Surrogate-model predictions

interface between CuZn(110) and Zr-terminated CaZrO3(010); ML-predicted r2SCAN+rVV10 (remark: this method failed a lab check: a work of adhesion's change between two substrates); work of separation 1.1 J m-2
Au(110) [Fm-3m] grown on C(110) [Fd-3m]; ML-predicted r2SCAN+rVV10 (remark: this method failed a lab check: work of separation); work of separation 2 J m-2
TaSb2(20-1) [C2/m] grown on Sb2Te(0001) [P-3m1]; ML-predicted r2SCAN+rVV10; work of separation 0.6 J m-2
Ta2Se(001) [P4/nmm] grown on HfSi(001) [Pnma]; ML-predicted r2SCAN+rVV10; work of separation 0.8 J m-2
AgScO2(11-20) [R-3m] grown on LiCl(100) [Fm-3m]; ML-predicted r2SCAN+rVV10; work of separation 0.6 J m-2
Ibam SiS2(010) on P42/mnm SnO2(100); ML-predicted r2SCAN+rVV10; work of separation 0.3 J m-2
CdS(110) [F-43m] grown on ZnSnP2(101) [I-42d]; ML-predicted r2SCAN+rVV10; work of separation 0.9 J m-2
Fm-3m NaF(100) on P21/c Ba3P14(010); ML-predicted r2SCAN+rVV10; work of separation 0.2 J m-2
interface between Ir(001) and Si-terminated V3Si(111); ML-predicted r2SCAN+rVV10 (remark: this method has passed no lab check, and failed one on pairs that react); work of separation 5.8 J m-2
Fd-3m TiW(110) [bcc (110)] on P-3m1 TiSe2(0001); ML-predicted r2SCAN+rVV10; work of separation 2.1 J m-2
Y2C3(110) [I-43d] grown on Pd(111) [Fm-3m]; ML-predicted r2SCAN+rVV10; work of separation 3.3 J m-2
MoSi2(001) [I4/mmm] grown on NaRhO2(10-14) [R-3m]; ML-predicted r2SCAN+rVV10 (remark: this method failed a lab check: work of separation); work of separation 3.6 J m-2
VN(100) [Fm-3m] grown on SrAl4O7(001) [C2/c]; ML-predicted r2SCAN+rVV10 (remark: this method failed a lab check: work of separation); work of separation 1.5 J m-2
Fm-3m PtIn2(111) on I4/mcm Ir3Si(110); ML-predicted r2SCAN+rVV10; work of separation 3 J m-2
Ba2CaWO6(112) [I4/m] grown on LaInO3(001) [Pnma]; ML-predicted r2SCAN+rVV10; work of separation 2.5 J m-2
NbPd3(112) [I4/mmm] grown on PrHg(111) [Pm-3m]; ML-predicted r2SCAN+rVV10; work of separation 2.6 J m-2
HfSiS(001) [P4/nmm] grown on Ni2Si(001) [Pnma]; ML-predicted r2SCAN+rVV10; work of separation 1.3 J m-2
Ca(111) on MgB-ended MgB2(10−14) (aluminium diboride structure); ML-predicted r2SCAN+rVV10 (remark: this method has passed no lab check, and failed one on pairs that react); work of separation 2 J m-2
MgTe(10-10) [P6_3mc] grown on Cs2P3(001) [Fmmm]; ML-predicted r2SCAN+rVV10; work of separation 0.2 J m-2
PdGa(100) [P2_13] grown on PrPt2(100) [Fd-3m]; ML-predicted r2SCAN+rVV10; work of separation 2.6 J m-2
I4/mmm HfH2(101) on Fm-3m CaS(100); ML-predicted r2SCAN+rVV10 (remark: this method failed a lab check: work of separation); work of separation 0.7 J m-2
YB2(10-11) [P6/mmm] grown on PtF4(010) [Fdd2]; ML-predicted r2SCAN+rVV10 (remark: this method failed a lab check: work of separation); work of separation 5.4 J m-2
NbGe2(10-10) [P6_222] grown on MoSe2(0001) [P6_3/mmc]; ML-predicted r2SCAN+rVV10 (remark: this method failed a lab check: work of separation); work of separation 0.8 J m-2
interface between Al3Sc(111) and ZrSi2(001); ML-predicted r2SCAN+rVV10 (remark: this method has passed no lab check, and failed one on pairs that react); work of separation 2.3 J m-2
Pd(111) [Fm-3m] grown on Na3Sb(0001) [P6_3/mmc]; ML-predicted r2SCAN+rVV10 (remark: this method failed a lab check: work of separation); work of separation 1.5 J m-2
Cu(111) [Fm-3m] grown on KAs(010) [P2_12_12_1]; ML-predicted r2SCAN+rVV10 (remark: this method failed a lab check: work of separation); work of separation 0.7 J m-2
PtCoO2(0001) [R-3m] grown on NbGe2(0001) [P6_222]; ML-predicted r2SCAN+rVV10; work of separation 5.7 J m-2
Mo3Si(100) [Pm-3n] grown on HfB2(11-20) [P6/mmm]; ML-predicted r2SCAN+rVV10; work of separation 5 J m-2
I4/mmm CaO2(001) on Pm-3m K3OI(100); ML-predicted r2SCAN+rVV10; work of separation 0.8 J m-2
ZrGe2(010) [Cmcm] grown on BiGaO3(001) [Pcca]; ML-predicted r2SCAN+rVV10 (remark: this method failed a lab check: work of separation); work of separation 1.5 J m-2
W(110) on MoN(0001) (δ-MoN structure); ML-predicted r2SCAN+rVV10 (remark: this method has passed no lab check, and failed one on pairs that react); work of separation 4.9 J m-2
YAg(100) [Pm-3m] grown on Pb(110) [Fm-3m]; ML-predicted r2SCAN+rVV10; work of separation 2.2 J m-2